Approximate values from a learned model for possibly hypothetical materials (not first-principles results).

When a-Ga₀.₈Si₀.₂O₁.₁₆N₀.₂₉ on 4H-SiC is calculated with ML-r²SCAN with hybrid band edges (remark: a learned potential made the glass; this method failed a lab check), the electron barrier is -0.58 eV.
When a-TiO₂ on In₂AsP is calculated with ML-r²SCAN with hybrid band edges (remark: a learned potential made the glass; this method failed a lab check), the electron barrier is 1.53 eV.
When amorphous Sc0.8Ta0.2O1.7 on SiGe is calculated with ML-r²SCAN with hybrid band edges (remark: a learned potential made the glass; this method failed a lab check), the electron barrier is 1.79 eV.
When a-Si₂Al₂O₇ on 4H-SiC is calculated with ML-r²SCAN with hybrid band edges (remark: a learned potential made the glass; this method failed a lab check), the electron barrier is 1.94 eV.